ML estimates for possibly hypothetical materials (not calculations)

Q: What does ML-GGA-PBEsol give for FeV2Si3 (Cmmm, No. 65)?
A: The electrical resistivity at 300 K is 34.6 μΩ-cm.

Task: estimate the ML-r²SCAN result for (Al2O3)0.491(Y2O3)0.236(SiO2)0.182(La2O3)0.091 glass (remark: a learned potential made the glass).
Answer: energy of formation (E_form) -3.36 eV/atom

Task: estimate the ML-HSE06 + SOC result for the Al0.625Ga0.375P–AlP0.75Sb0.25 heterointerface on a (001) Si0.75Ge0.25 substrate (remark: this method failed a lab check).
Answer: valence band lineup (Al0.625Ga0.375P measured from AlP0.75Sb0.25) -0.62 eV

Task: estimate the ML-r²SCAN result for the dilute limit of Cu doping in Ti (P63/mmc, No. 194).
Answer: heat of solution ΔH_sol from the pure element 0.38 eV

Q: What does ML-r2SCAN with HSE06's shift give for (TiO2)0.907(Bi2O3)0.093 glass (remark: a learned potential made the glass; this method failed a lab check)?
A: The estimated Tauc gap is 3.77 eV.

Q: What does ML-r²SCAN give for a neutral Ga vacancy (VGa) in IrGa3 (Pm-3n, No. 223) (μ_Ga at the Ga-rich limit)?
A: The formation energy E_f is 0.72 eV.

Q: What does ML-r²SCAN give for Ge2BiSe (R-3m)?
A: The G is 21.3 GPa.

Task: estimate the ML-r²SCAN result for In in contact with AlGaSb2(110).
Answer: interface energy per unit area 0.27 J m-2

Q: What does ML-r²SCAN give for Ga4Sc3Y (P4/mmm, No. 123)?
A: The B_0 is 79 GPa.

Q: What does ML-DD-RSH-CAM give for a Mo-for-vanadium substitution (Mo_V) in VLuO4 (I41/amd, No. 141) (remark: further charges may be stable)?
A: The E(+1/0) - E_VBM is 4.49 eV.

Task: estimate the ML-r2SCAN with HSE06 band edges result for HfPd3 in contact with ZnO(0001) (remark: this method failed a lab check).
Answer: n-type Schottky barrier -0.54 eV

Q: What does ML-r²SCAN give for SrBeC2N4 (I4/mcm, No. 140)?
A: The G is 34.9 GPa.

Q: What does ML-r²SCAN give for GaRh2B2 (10-12) (P-6m2, No. 187)?
A: The surface energy is 1.53 J m-2.

Q: What does ML-r2SCAN with hybrid band edges give for the interface between a-Sc0.9Dy0.1O1.5 and GaN (remark: a learned potential made the glass; this method failed a lab check; 4f levels left out)?
A: The electron barrier height is 1.65 eV.

Q: What does ML-HSE give for SbI3 (R-3, No. 148)?
A: The estimated bandgap energy is 2.64 eV.

Task: estimate the ML-r²SCAN result for Mg15SrSi8O32 (0 1 0) (P1, No. 1).
Answer: surface energy 1.21 J m-2

Task: estimate the ML-r²SCAN result for NbN2 (1 0 -1) (C2/m, No. 12).
Answer: surface energy 1.10 J m-2

Task: estimate the ML-r2SCAN+rVV10 result for amorphous Si55Ge4Se41 (remark: a learned potential made the glass).
Answer: formation energy relative to the pure elements -0.14 eV/atom

Q: What does ML-r²SCAN give for a-HfO2 with a crystalline Mo3YN4 overlayer (remark: a learned potential made the glass)?
A: The W_sep (unrelaxed) is 2.38 J m-2.

Q: What does ML-r2SCAN with HSE06's shift give for Ga9Te57S34 glass (at.%) (remark: a learned potential made the glass; this method failed a lab check)?
A: The estimated Tauc gap is 0.61 eV.

Task: estimate the ML model of a learned potential result for amorphous Te72Al15Ta13 oxynitride with 10% N.
Answer: dens. 4.82 g cm⁻³

Task: estimate the ML-r²SCAN result for Pb3La5P (11-20) (P63/mcm, No. 193).
Answer: surface energy 0.90 J m-2

Task: estimate the ML-r²SCAN result for CeNdInSbPt2 (P3m1, No. 156) (remark: 4f levels left out).
Answer: estimated bandgap energy 0.00 eV

Q: What does ML-r²SCAN give for KHC3IO (P-1, No. 2)?
A: The electronic dielectric permittivity ε_el (r2SCAN meta-GGA) is 3.14.